Estimated by a model fitted to DFT

Within ML-predicted DFT-HSE06, substitutional Ba on the Si site complexed with the vanadium interstitial in 4H-silicon carbide (remark: shallow levels aren't counted) is found to have a (1+/0) donor level above the valence band of 1.63 eV. Within ML-estimated DFT-HSE06, the Ba–Ga complex (Ba_Ca–Ga_Ca) in calcium fluoride (space group Fm-3m) (remark: shallow levels aren't counted) is found to have a (1+/1−) transition level above the valence band of 7.25 eV. Within estimated DFT-HSE06, the Cd–F complex (Cd_In–F_i) in zinc blende indium(III) phosphide (space group F-43m) (remark: shallow levels aren't counted) is found to have a (0/2−) transition level above the valence band of 0.73 eV. Interstitial H next to interstitial Li in C (space group Fd-3m) was studied in estimated DFT-HSE06 (remark: shallow levels aren't counted), where its (2+/1+) double donor level below the conduction band equals 5.14 eV. Fe on Hf's site next to interstitial Li in monoclinic HfO2 (space group P21/c) was studied in ML-estimated DFT-HSE06 (remark: shallow levels aren't counted), where its (1+/0) donor level above the valence band equals 0.82 eV. The B–vacancy complex (B_Sn–V_Sn) in rutile stannic oxide (space group P4_2/mnm) was studied in ML-estimated DFT-HSE06, where its pair binding energy (B_Sn^{•} + V_Sn^{×} -> (B_Sn-V_Sn)^{•}, positive = bound) equals 1.96 eV. Within ML-estimated DFT-HSE06, the As–vacancy complex (As_Zr–V_O) in HZO (space group Pc) (an ordered alloy) (remark: shallow levels aren't counted) is found to have a (3+/1+) transition level above the valence band of 2.93 eV. Cd on Zr's site next to interstitial O in monoclinic ZrO2 (space group P21/c) was studied in estimated DFT-HSE06 (remark: shallow levels aren't counted), where its (1+/0) donor level above the valence band equals 0.81 eV. Within estimated DFT-HSE06, the Mn–Nb complex (Mn_Si–Nb_Si) in beta-silicon nitride is found to have a pair binding energy (Mn_Si′ + Nb_Si^{×} -> (Mn_Si-Nb_Si)′, positive = bound) of 1.56 eV. I on O's site next to Na on Al's site in alpha-Al2O3 (space group R-3c) was studied in ML-predicted DFT-HSE06 (remark: shallow levels aren't counted), where its acceptor ionization energy (0/1−) equals 2.01 eV. The Cu–H complex (Cu_Mg–H_i) in rock salt magnesia was studied in estimated DFT-HSE06, where its pair binding energy (Fermi energy at the conduction band edge, positive = bound) equals 0.15 eV. Within ML-estimated DFT-HSE06, the N–Cr complex (N_Si–Cr_i) in c-silicon is found to have a pair binding energy (neutral defects, positive = bound) of 2.1 eV.